gadolinium titanium tantalate (GdTiTaO<sub>6</sub>) [P2<sub>1</sub>/c, #14], V<sub>O</sub> migration, ion charge: -2, path: the easiest by ML-r2SCAN on a learned potential's paths → migration barrier 0.7 eV
TiBa<sub>2</sub>S<sub>4</sub> [I4/mmm, #139], V<sub>Ba</sub> migration, ion charge: 2, path: the easiest by ML-r2SCAN+rVV10 on a learned potential's paths → migration barrier 1.1 eV
fcc copper, migration of the Cu interstitial, path: the easiest by ML-r2SCAN on a learned potential's paths → migration barrier 0.1 eV
strontium titanate (SrTiO<sub>3</sub>) [Pnma, #62], V<sub>O</sub> migration, ion charge: -2, path: the easiest by ML-r2SCAN on a learned potential's paths → migration barrier 0.5 eV
SiN2O7 [Pc], N migration by the vacancy mechanism, charge: 2, path: the easiest by ML-r2SCAN on a learned potential's paths → migration barrier 1.4 eV
In<sub>5</sub>Ni<sub>3</sub>Zn<sub>2</sub>Li<sub>5</sub>O<sub>15</sub> [Cm, #8], V<sub>In</sub> migration, ion charge: 2, path: the easiest by ML-r2SCAN on a learned potential's paths → migration barrier 1.5 eV
312 MAX phase Ti<sub>3</sub>GeC<sub>2</sub>, migration of the Ti interstitial, path: the easiest by ML-r2SCAN on a learned potential's paths → migration barrier 1.5 eV
Al<sub>3</sub>GaN<sub>4</sub> [P-43m, #215], V<sub>Ga</sub> migration, ion charge: 3, path: the easiest by ML-r2SCAN on a learned potential's paths → migration barrier 2.3 eV
Cu<sub>3</sub>Ca<sub>2</sub>O<sub>5</sub> [Cmmm, #65], V<sub>Ca</sub> migration, ion charge: 2, path: the easiest by ML-HSE06 on a learned potential's paths → migration barrier 1.8 eV
La<sub>2</sub>Te<sub>4</sub>O<sub>11</sub> [C2/c, #15], V<sub>La</sub> migration, ion charge: 3, path: the easiest by ML-r2SCAN on a learned potential's paths → migration barrier 1.9 eV
Nd2CoC [Immm], Nd migration by the vacancy mechanism, path: the easiest by ML-r2SCAN on a learned potential's paths → migration barrier 1.0 eV
Os<sub>2</sub>BaO<sub>8</sub> [C2/m, #12], V<sub>O</sub> migration, ion charge: -2, path: the easiest by ML-HSE06 on a learned potential's paths → migration barrier 0.7 eV
Pd<sub>2</sub>N [Pbcn, #60], V<sub>N</sub> migration, path: the easiest by ML-r2SCAN on a learned potential's paths → migration barrier 1.3 eV
Al<sub>2</sub>Si<sub>3</sub>P<sub>6</sub> [R-3c, #167], V<sub>Al</sub> migration, ion charge: 3, path: the easiest by ML-r2SCAN on a learned potential's paths → migration barrier 1.5 eV
zinc sulfide (ZnS) [P6<sub>3</sub>mc, #186], migration of the Zn interstitial, ion charge: 2, path: the easiest by ML-HSE06 on a learned potential's paths → migration barrier 0.6 eV
RaAsF<sub>7</sub> [Imma, #74], V<sub>Ra</sub> migration, ion charge: 2, path: the easiest by ML-HSE06 on a learned potential's paths → migration barrier 1.5 eV
Tl3VS4 [I-43m], Tl migration by the vacancy mechanism, charge: 1, path: the easiest by ML-r2SCAN+rVV10 on a learned potential's paths → migration barrier 0.2 eV
AgNbO3 [C2/m], O migration by the vacancy mechanism, charge: -2, path: the easiest by ML-HSE06 on a learned potential's paths → migration barrier 0.6 eV
barium germanate (BaGeO<sub>3</sub>) [R3m, #160], V<sub>Ba</sub> migration, ion charge: 2, path: the easiest by ML-HSE06 on a learned potential's paths → migration barrier 3.3 eV
Ru<sub>7</sub>Ag<sub>13</sub>Zn<sub>9</sub> [Pm-3m, #221], migration of the Zn interstitial, path: the easiest by ML-r2SCAN on a learned potential's paths → migration barrier 0.6 eV
Sn<sub>2</sub>Lu<sub>2</sub>S<sub>7</sub> [Fd-3m, #227], V<sub>S</sub> migration, ion charge: -2, path: the easiest by ML-r2SCAN on a learned potential's paths → migration barrier 0.8 eV
HgSrK<sub>2</sub>SbAs [Pmc2<sub>1</sub>, #26], migration of the Sr interstitial, ion charge: 3, path: the easiest by ML-HSE06 on a learned potential's paths → migration barrier 0.5 eV
Nb<sub>3</sub>Te [Pm-3n, #223], V<sub>Nb</sub> migration, path: the easiest by ML-r2SCAN on a learned potential's paths → migration barrier 1.6 eV
RhSc<sub>3</sub> [Pm-3m, #221], V<sub>Sc</sub> migration, path: the easiest by ML-r2SCAN on a learned potential's paths → migration barrier 0.4 eV
V<sub>3</sub>BiO<sub>6</sub> [C2/m, #12], migration of the O interstitial, ion charge: -2, path: the easiest by ML-r2SCAN on a learned potential's paths → migration barrier 0.8 eV
V<sub>2</sub>Be<sub>2</sub>O<sub>7</sub> [C2/c, #15], Vac<sub>Be</sub> migration, ion charge: 2, path: the easiest by ML-r2SCAN on a learned potential's paths → migration barrier 1.5 eV
La3Si2Bi3O13 [P21/c], La migration by the vacancy mechanism, charge: 2, path: the easiest by ML-HSE06 on a learned potential's paths → migration barrier 2.3 eV
Sc2ZrSnN [P4/mmm], N migration by the vacancy mechanism, path: the easiest by ML-r2SCAN on a learned potential's paths → migration barrier 2.9 eV
silver gallium selenide (AgGaSe<sub>2</sub>) [I-42d, #122], V<sub>Ga</sub> migration, ion charge: 2, path: the easiest by ML-r2SCAN+rVV10 on a learned potential's paths → migration barrier 1.0 eV
AcNiReO6 [P312], Ac migration by the vacancy mechanism, charge: 2, path: the easiest by ML-r2SCAN+U on a learned potential's paths → migration barrier 2.4 eV
Ba<sub>11</sub>As<sub>4</sub>Se<sub>5</sub> [P1, #1], V<sub>Se</sub> migration, ion charge: -2, path: the easiest by ML-r2SCAN+rVV10 on a learned potential's paths → migration barrier 1.7 eV
ThTiC<sub>2</sub> [P4/mmm, #123], V<sub>C</sub> migration, path: the easiest by ML-r2SCAN on a learned potential's paths → migration barrier 2.0 eV